Estimates, from a fitted model

Each compound, then its ML-estimated out-of-plane lattice constant [ångströms]
Nd2Ni12As7 (P63/m): 3.809
Ni12TmC6 (R-3m): 8.51
N3Cl (I4/mcm): 7.30
PtGaLaS (P4/nmm): 9.38
YbRh2B2C (I4/mmm): 9.83
BaFe2As1.37P0.63 (I4/mmm): 13.37
IrYb6S2 (P-62m): 5.83
PtNa2 (I4/mcm): 4.446
Cd11Ge4O6 (P4/nbm): 10.07
GdNi4.6B0.4 (P6/mmm): 7.29
RhSc2 (I4/mcm): 5.98
Ba7Hf4Br2O15 (R-3m): 23.59
Sr2Mn2CoP2O2 (I4/mmm): 16.60
NiZrBr6 (R-3): 17.33
Ga4V (I4/mmm): 7.52
TiYTlO4 (P4/nmm): 12.47
CoO4Sr1.88Ba0.12 (I4/mmm): 15.98
Ag3C6N6NaRb2 (P-31m): 8.84
ZrDySi (P4/nmm): 8.09
K0.02Li0.98IO3 (P63): 5.59
Cr4LiSe3 (P4/mmm): 6.81
CsSr2Co2F9 (R-3m): 17.00
Tb3BMoO9 (P63): 5.58
FeSn2Tl4Dy2 (I4/mmm): 10.64